Approximate values from a learned model (not simulated directly):

β-Al1.25Ga0.75O3/β-In0.25Ga1.75O3 heterojunction, coherently strained to (010)-oriented β-In0.25Ga1.75O3 by an ML model of a dielectric-dependent hybrid + SOC (remark: this method failed a lab check) => valence band offset ΔE_v (positive if lower in β-In0.25Ga1.75O3) -0.01 eV
β-AlIn0.25Ga0.75O3/β-Al1.5In0.5O3 heterojunction, coherently strained to (−201)-oriented β-Ga2O3 by an ML model of a dielectric-dependent hybrid + SOC (remark: this method failed a lab check) => valence band offset ΔE_v (positive if lower in β-Al1.5In0.5O3) -0.01 eV
β-Ga2O3/β-Al1.25In0.5Ga0.25O3 heterojunction, coherently strained to (001)-oriented β-Al0.5Ga1.5O3 by an ML model of a dielectric-dependent hybrid + SOC (remark: this method failed a lab check) => valence band offset ΔE_v (positive if lower in β-Al1.25In0.5Ga0.25O3) 0.04 eV
SrHf0.25Sn0.75O3/PbHfO3 on KTaO3(001) by an ML model of a dielectric-dependent hybrid + SOC (remark: this method failed a lab check) => valence band offset ΔE_v (positive if lower in PbHfO3) -1.38 eV
Ba0.5Ca0.5Hf0.25Sn0.75O3/BiAl0.25Sc0.75O3 heterojunction, coherently strained to (001)-oriented SrTiO3 by an ML model of a dielectric-dependent hybrid + SOC (remark: this method failed a lab check) => valence band offset ΔE_v (positive if lower in BiAl0.25Sc0.75O3) -1.72 eV
PbZr0.75Ti0.25O3/Sr0.5Pb0.5Hf0.75Ti0.25O3 heterojunction, coherently strained to (001)-oriented SrZrO3 by an ML model of a dielectric-dependent hybrid + SOC (remark: this method failed a lab check) => valence band offset ΔE_v (positive if lower in Sr0.5Pb0.5Hf0.75Ti0.25O3) 0.08 eV
K0.5Na0.5TaO3/LaAl0.25Y0.75O3 heterojunction, coherently strained to (001)-oriented BaSn0.25Ti0.75O3 by an ML model of a dielectric-dependent hybrid + SOC (remark: this method failed a lab check) => valence band offset ΔE_v (positive if lower in LaAl0.25Y0.75O3) -0.03 eV
Na0.5Ag0.5TaO3/KTaO3 heterojunction, coherently strained to (001)-oriented PbZrO3 by an ML model of a dielectric-dependent hybrid + SOC (remark: this method failed a lab check) => valence band offset ΔE_v (positive if lower in KTaO3) 0.31 eV
YInO3/Ba0.5Sr0.5HfO3 heterojunction, coherently strained to (001)-oriented PbZrP3 by an ML model of a dielectric-dependent hybrid + SOC (remark: this method failed a lab check) => valence band offset ΔE_v (positive if lower in Ba0.5Sr0.5HfO3) 0.61 eV
Ba0.5Pb0.5SnO3/PbHf0.25Ge0.75O3 heterojunction, coherently strained to (001)-oriented La0.5Bi0.5ScO3 by an ML model of a dielectric-dependent hybrid + SOC (remark: this method failed a lab check) => valence band offset ΔE_v (positive if lower in PbHf0.25Ge0.75O3) -0.72 eV
β-Al0.5In0.5GaO3/β-Al0.75Ga1.25O3 heterojunction, coherently strained to (−201)-oriented β-Al1.5Ga0.5O3 by an ML model of a dielectric-dependent hybrid + SOC (remark: this method failed a lab check) => valence band offset ΔE_v (positive if lower in β-Al0.75Ga1.25O3) 0.61 eV
β-Al1.25In0.25Ga0.5O3/β-Al0.5In0.25Ga1.25O3 on β-Al1.5In0.25Ga0.25O3(−201) by an ML model of a dielectric-dependent hybrid + SOC (remark: this method failed a lab check) => valence band offset ΔE_v (positive if lower in β-Al0.5In0.25Ga1.25O3) -0.29 eV
CaZr0.5Ge0.5O3/Ba0.5Sr0.5TiO3 heterojunction, coherently strained to (001)-oriented CaTiO3 by an ML model of a dielectric-dependent hybrid + SOC (remark: this method failed a lab check) => valence band offset ΔE_v (positive if lower in Ba0.5Sr0.5TiO3) -0.95 eV
β-Al1.5In0.5O3/β-Al0.75Ga1.25O3 heterojunction, coherently strained to (010)-oriented β-Al0.75Ga1.25O3 by an ML model of a dielectric-dependent hybrid + SOC (remark: this method failed a lab check) => valence band offset ΔE_v (positive if lower in β-Al0.75Ga1.25O3) -0.24 eV
β-AlGaO3/β-AlIn0.25Ga0.75O3 on β-Ga2O3(010) by an ML model of a dielectric-dependent hybrid + SOC (remark: this method failed a lab check) => valence band offset ΔE_v (positive if lower in β-AlIn0.25Ga0.75O3) 0.08 eV
Sr0.5Ca0.5HfO3/SrZr0.25Ti0.75O3 heterojunction, coherently strained to (001)-oriented PbZr0.25Ti0.75O3 by an ML model of a dielectric-dependent hybrid + SOC (remark: this method failed a lab check) => valence band offset ΔE_v (positive if lower in SrZr0.25Ti0.75O3) -0.47 eV